Surrogate-model predictions

Crystal & Symmetry & Case & Theory & Result \\
\hline
baddeleyite-type hafnia & - & C replacing Hf next to Re replacing Hf & ML-predicted HSE06 & E$_b$ for C$_{\mathrm{Hf}}^{0}$ + Re$_{\mathrm{Hf}}^{+2}$ ⇌ (C$_{\mathrm{Hf}}$-Re$_{\mathrm{Hf}}$)$^{+2}$ (isolated defects minus complex) 0.94 eV \\
sapphire (aluminum oxide) & - & Sn replacing Al next to an interstitial F atom & surrogate HSE06 & E$_b$ for Sn$_{\mathrm{Al}}^{+1}$ + F$_{\mathrm{i}}^{+1}$ ⇌ (Sn$_{\mathrm{Al}}$-F$_{\mathrm{i}}$)$^{+2}$ (isolated defects minus complex) -0.3 eV \\
4H-silicon carbide & - & Cl replacing C next to K replacing C & surrogate HSE06 & E$_b$ for Fermi energy at the valence band edge (isolated defects minus complex) -1.67 eV \\
zinc-blende gallium arsenide & F-43m & N replacing As next to an interstitial Cr atom & ML-HSE06 & E$_b$ for N$_{\mathrm{As}}^{0}$ + Cr$_{\mathrm{i}}^{0}$ ⇌ (N$_{\mathrm{As}}$-Cr$_{\mathrm{i}}$)$^{0}$ (isolated defects minus complex) 0.44 eV \\
wurtzite gallium nitride & - & As replacing N next to an interstitial Ni atom & ML-HSE06 & E$_b$ for Fermi energy at mid-gap (isolated defects minus complex) 0.31 eV \\
c-silicon & - & substitutional Au atom next to a substitutional Sn atom & ML-HSE06 & E$_b$ for Fermi energy at the conduction band edge (isolated defects minus complex) 0.23 eV \\
α-quartz silica & P3$_2$21 & Ca replacing Si next to Lu replacing Si & ML-estimated HSE06 & E$_b$ for Ca$_{\mathrm{Si}}^{0}$ + Lu$_{\mathrm{Si}}^{-1}$ ⇌ (Ca$_{\mathrm{Si}}$-Lu$_{\mathrm{Si}}$)$^{-1}$ (isolated defects minus complex) 1.75 eV \\
rutile TiO2 & P42/mnm & Ag on Ti's site next to Cl on O's site & ML-predicted HSE06 & E$_b$ for neutral defects (isolated defects minus complex) 3.4 eV \\
ZB indium phosphide & - & As replacing In next to an interstitial Co atom & ML-HSE06 & E$_b$ for neutral defects (isolated defects minus complex) 0.55 eV \\
cubic indium(III) oxide & - & As replacing In next to Li replacing In & ML-estimated HSE06 & E$_b$ for As$_{\mathrm{In}}^{+2}$ + Li$_{\mathrm{In}}^{-1}$ ⇌ (As$_{\mathrm{In}}$-Li$_{\mathrm{In}}$)$^{+1}$ (isolated defects minus complex) 1.38 eV \\
β-gallium(III) oxide & C2/m & W replacing Ga next to an interstitial Na atom & estimated HSE06 & E$_b$ for Fermi level at the host's own trapped hole's level (isolated defects minus complex) -1.07 eV \\